| Formula | Symmetry | Theory | Adsorption energy E<sub>ads</sub> of COOH calculated with the HSE06 hybrid functional [eV] |
|---|---|---|---|
| Y<sub>2</sub>NiIr(110) surface | Fm-3m, No. 225 | an ML model of the study of adsorption in HSE06 (starting from r²SCAN's structures) | -2.30 |